Predictions of a model fitted to DFT for materials that may not exist:

compound	space group	system	method	result
Ca7 Mg1 P8 Sr4	Cmc2_1	-	ML-r²SCAN	heat of formation -1.31 eV atom⁻¹
strontium tin oxide	Pnma	(001) face	ML-RPBE	sulfur adsorption energy calculated with the RPBE functional 0.13 eV
Co4 Nb1 Pt1	F-43m	-	ML-r²SCAN	plasma energy 3.20 eV
Mg6Al2InSi6	R3	-	ML-r²SCAN	bulk elastic modulus 64 GPa